These calculated values have been blurred a little, so none is exact

[approximate hybrid DFT (HSE06)] α-quartz silica (P3₂21), P_Si-V_O (remark: P_Si–v_O(-3) is lower with its parts further apart; P_Si–v_O(-3) may not be converged; at or just beyond a band edge in HSE06): transition level (-/3-) above E_v = 7.58 eV
[approximate hybrid DFT (HSE06)] zinc blende aluminum arsenide (F-43m), Si_Al-Te_As: transition level (2+/0) below E_c = 0.59 eV
[approximate hybrid DFT (HSE06)] rhombohedral lanthanum aluminate, Hf_Al-Sr_La: binding energy of the complex for Fermi level at the conduction band minimum (isolated defects minus complex) = 0.3 eV
[approximate hybrid DFT (HSE06)] wurtzite gallium nitride, Ca_Ga-P_N (remark: Ca_Ga–P_N can rearrange into a lower defect): acceptor level (0/-) above E_v = 0.89 eV
[approximate hybrid DFT (HSE06)] m-zirconia, Ge_Zr-V_O: double acceptor level (-/2-) below E_c = 0.66 eV
[approximate hybrid DFT (HSE06)] baddeleyite-type hafnium oxide, Sc_Hf-Ta_Hf: donor level (+/0) above E_v = 0.64 eV
[approximate hybrid DFT (HSE06)] 4H-silicon carbide (P6₃mc), P_C-V_Si (remark: P_C–v_Si can rearrange into a lower defect; v_Si(-4) may not be converged; v_Si can rearrange into a lower defect): binding energy of the complex for P_C⁺ + V_Si⁴⁻ ⇌ (P_C–V_Si)³⁻ (isolated defects minus complex) = 4.01 eV
[approximate hybrid DFT (HSE06)] 2H-molybdenum disulfide (P6₃/mmc), P_S-V_S: acceptor level (0/-) above E_v = 0.03 eV
[approximate hybrid DFT (HSE06)] hexagonal La2O3 (P-3m1), vacancy of O next to interstitial H: binding energy of the complex for V_O²⁻ + Hᵢ⁻ ⇌ (V_O–Hᵢ)³⁻ (isolated defects minus complex) = 0.74 eV
[approximate hybrid DFT (HSE06)] wurtzite aluminum nitride, Ca_Al-Ga_Al: binding energy of the complex for Ca_Al⁻ + Ga_Al⁰ ⇌ (Ca_Al–Ga_Al)⁻ (isolated defects minus complex) = 0.09 eV
[approximate DFT (r2SCAN)] diamond-cubic germanium, Ga–vacancy pair moving on the Ge sublattice, q = -2, unpaired electrons: 1 (remark: The final single points moved r2SCAN's barrier by -0.14 eV, so it depends on the k-points, or on which electronic state a run finds; At the lowest form or the saddle a carrier is only weakly bound, and spreads over much of the supercell; The program warned of excitonic_instability at the lowest form or on the highest hop, so an electronic state may not be the lowest): 3D migration energy barrier E_m = 0.42 eV
[approximate hybrid DFT (HSE06)] zircon (ZrSiO₄), La_Zr-P_Si: donor level (+/0) above E_v = 0.04 eV
[approximate hybrid DFT (HSE06)] sapphire (alumina), N_O-V_O: binding energy of the complex for N_O²⁺ + V_O²⁺ ⇌ (N_O–V_O)⁴⁺ (isolated defects minus complex) = -0.32 eV
[approximate hybrid DFT (HSE06)] β-silicon nitride, C_Si-V_N (remark: C_Si–v_N can rearrange into a lower defect): donor level (+/0) above E_v = 2.93 eV
[approximate hybrid DFT (HSE06)] monoclinic gallium oxide, N_O-Si_Ga (remark: the host may rearrange around N_O–Si_Ga(+6); N_O–Si_Ga(+6) may not be converged): binding energy of the complex for Fermi level at the host's own trapped hole's level (isolated defects minus complex) = -1.18 eV
[approximate hybrid DFT (HSE06)] cubic zinc telluride, Al_Zn-V_Te (remark: Al_Zn–v_Te can rearrange into a lower defect; v_Te can rearrange into a lower defect): binding energy of the complex for Al_Zn⁺ + V_Te⁰ ⇌ (Al_Zn–V_Te)⁺ (isolated defects minus complex) = 0.02 eV